Task: estimate the ML-r2SCAN+rVV10 result for a (100) slab of BaLaSe₂ (I4̄m2, No. 119).
Answer: work function 2.07 eV

Q: What does ML-r2SCAN give for a (221) slab of GaCd₃ (Pm3̄m, No. 221)?
A: The work function is 4.01 eV.

Task: estimate the ML-r2SCAN result for the (10-1) surface of In4TeSe (P21/m).
Answer: work function 3.99 eV

Task: estimate the ML-r2SCAN result for a (210) slab of MnAl (Pm3̄m, No. 221).
Answer: work function 4.23 eV

Task: estimate the ML-r2SCAN result for a (112̄0) slab of Y₂MgPd₃ (P3̄m1, No. 164).
Answer: work function 3.38 eV

Q: What does ML-r2SCAN give for the (201) surface of NbW2Pd (P42/mmc)?
A: The work function is 4.28 eV.

Task: estimate the ML-r2SCAN result for a (116) slab of Pd₃Cu₂Y₃ (I4̄m2, No. 119).
Answer: work function 3.40 eV

Q: What does ML-r2SCAN give for a (131) slab of FePd₂ (Cmmm, No. 65)?
A: The work function is 4.72 eV.

Q: What does ML-r2SCAN+rVV10 give for a (112̄0) slab of SrGe₅ (P6/mmm, No. 191)?
A: The work function is 3.89 eV.

Task: estimate the ML-r2SCAN result for a (011̄2) slab of Rh₆Ge (R3̄m, No. 166).
Answer: work function 4.84 eV

Q: What does ML-r2SCAN give for the (010) surface of Ti3GaN (Cmcm)?
A: The work function is 4.40 eV.

Task: estimate the ML-r2SCAN result for the (100) surface of ZrMnSi2 (Immm).
Answer: work function 4.05 eV